crystal	symmetry	system	functional	energy to exchange two nearby atoms [eV]
SnNb2O6	C2/c	Nb and Sn on each other's sites, charge: 0	ML-r²SCAN	3.81
Na2F	P-3m1	Na–F antisite pair, charge: 0	ML-r²SCAN	2.73
Mg2V3Si	Fd-3m	V and Si on each other's sites, charge: 0	ML-r²SCAN	1.28
Np5NaS8	I-4	Np–S antisite pair, charge: 0	ML-r²SCAN	7.55
Mg2SiO4 (magnesium orthosilicate)	I-42d	Si–Mg antisite pair, charge: 0	ML-r²SCAN	3.62
CaV4O10	Pmm2	Ca and V on each other's sites, charge: 0	ML-r2SCAN+U	1.77
C4H11N9O8	P-1	C–N antisite pair, charge: 0	ML-r²SCAN	0.58
SnTi6Sc12	Im-3	Ti–Sc antisite pair, charge: 0	ML-r²SCAN	0.28
EuMgSi	Pnma	Eu and Mg on each other's sites, charge: 0	ML-r²SCAN	1.42
MgGa6	R-3m	Ga–Mg antisite pair, charge: 0	ML-r²SCAN	0.37
SnZr2N4	Fd-3m	Zr–Sn antisite pair, charge: 0	ML-r²SCAN	0.35
LiSr2S2O9H	P3_1	H–Sr antisite pair, charge: 0	ML-r²SCAN	3.00
CrMnMg2O6	P-1	Cr–Mn antisite pair, charge: 0	ML-r2SCAN+U	-0.07
Ag2Ni4Y	I4/mcm	Ni–Ag antisite pair, charge: 0	ML-r²SCAN	0.19
NbSrF7	P2_1/m	Nb–Sr antisite pair, charge: 0	ML-r²SCAN	5.30
ZnBi2Mg	Fm-3m	Zn–Mg antisite pair, charge: 0	ML-r²SCAN	0.26